ML estimates for possibly hypothetical materials (not calculations).

ML-r2SCAN+rVV10 with HSE06 band edges predicts that Mg_i in SI2O6 [C2/c, #15] (remark: further charges may be stable) has a (0/+) charge transition level above the VBM of 1.9 eV. ML-r2SCAN on a learned potential's paths gives Ba diffusing interstitially in BaMoO4 [I41/a, #88] (ion charge: 2, path: the easiest) a migration energy barrier of 0.2 eV.